Surrogate-model predictions:

| Formula | Symmetry | Method | Predicted band gap [eV] |
|---|---|---|---|
| orthorhombic BaMg₃O₄ | Imm2, #44 | ML-HSE06 | 4.76 |
| YAM (Y₄Al₂O₉) | - | ML-DD-r2SCANH with spin-orbit coupling | 7.38 |